Formula & Method & Remark & Formation energy [eV/atom] \\
\hline
amorphous Si46B37Cu17 oxide & ML-r2SCAN+rVV10 & a learned potential made the glass & -2.61 \\
Te0.11Se0.89 glass & ML-r2SCAN+rVV10 & a learned potential made the glass & 0.10 \\
hafnium aluminum oxynitride glass (Al/(Hf+Al) = 0.03, N/(N+O) = 0.38) & ML-r2SCAN+rVV10 & a learned potential made the glass & -2.92 \\
amorphous Si91W9 oxynitride with 57% N & ML-r2SCAN+rVV10 & a learned potential made the glass & -1.72 \\
Si0.92Al0.08O1.96 glass & ML-r2SCAN+rVV10 & a learned potential made the glass & -2.98 \\
amorphous Si91Zn9 oxide & ML-r2SCAN+rVV10 & a learned potential made the glass & -2.88 \\
Ta0.38Ti0.28Si0.21Li0.13O1.995 glass & ML-r2SCAN+rVV10 & a learned potential made the glass & -3.03 \\
amorphous W oxynitride with 20% N & ML-r2SCAN+rVV10 & a learned potential made the glass & -1.99 \\
amorphous Si68Ni32 oxynitride with 42% N & ML-r2SCAN+rVV10 & a learned potential made the glass & -1.83 \\
Ti0.58Mg0.24B0.18O1.67 glass & ML-r2SCAN+rVV10 & a learned potential made the glass & -3.11 \\
hafnium yttrium oxynitride glass (Y/(Hf+Y) = 0.11, N/(N+O) = 0.5) & ML-r2SCAN+rVV10 & a learned potential made the glass & -2.72 \\
Sn0.58Ga0.33Hf0.06P0.03O1.85 glass & ML-r2SCAN+rVV10 & a learned potential made the glass & -1.96 \\
Ge0.33Sb0.1Se0.57 glass & ML-r2SCAN+rVV10 & a learned potential made the glass & -0.16 \\
Al0.48Sr0.29Hf0.23O1.47 glass & ML-r2SCAN+rVV10 & a learned potential made the glass & -3.39 \\
Si–N glass (81 at.% Si and 19 at.% N, 2.586 g/cc) & ML-r2SCAN+rVV10 & a learned potential made the glass & -0.10 \\
Ti0.5Hf0.26Ta0.24O2.12 glass & ML-r2SCAN+rVV10 & a learned potential made the glass & -3.33 \\
Ni0.81N0.19 glass & ML-r²SCAN & a learned potential made the glass & 0.16 \\
amorphous Co64Hf22Ti14 oxide & ML-r2SCAN+rVV10 & a learned potential made the glass & -2.51 \\
Ta0.72Ca0.2Zr0.08O2.16 glass & ML-r2SCAN+rVV10 & a learned potential made the glass & -3.17 \\
tantalum lutetium oxynitride glass (Lu/(Ta+Lu) = 0.4, N/(N+O) = 0.19) & ML-r2SCAN+rVV10 & a learned potential made the glass & -2.98 \\
In0.74Mg0.14Si0.12O1.49 glass & ML-r2SCAN+rVV10 & a learned potential made the glass & -2.08 \\
amorphous Al51K24Sr25 oxide & ML-r2SCAN+rVV10 & a learned potential made the glass & -3.02 \\
amorphous Hf oxynitride with 19% N & ML-r2SCAN+rVV10 & a learned potential made the glass & -3.32 \\
amorphous Fe66B26Ta8 & ML-r²SCAN & a learned potential made the glass & -0.01 \\
amorphous Zn56Sn27In12W5 oxide & ML-r2SCAN+rVV10 & a learned potential made the glass & -1.71 \\
amorphous Sn71Ga25W4 oxide & ML-r2SCAN+rVV10 & a learned potential made the glass & -1.81 \\
In0.75Sn0.15Si0.1O1.625 glass & ML-r2SCAN+rVV10 & a learned potential made the glass & -1.91 \\
Hf0.47Si0.39Zr0.14O2 glass & ML-r2SCAN+rVV10 & a learned potential made the glass & -3.39 \\
Ga0.48Bi0.3In0.22O1.5 glass & ML-r2SCAN+rVV10 & a learned potential made the glass & -1.76 \\
Pb0.82Sr0.18O glass & ML-r2SCAN+rVV10 & a learned potential made the glass & -1.49 \\
Fe0.53Ti0.27B0.2 glass & ML-r²SCAN & a learned potential made the glass & -0.10 \\
Ga0.09Ge0.23Sb0.37Se0.31 glass & ML-r2SCAN+rVV10 & a learned potential made the glass & -0.09 \\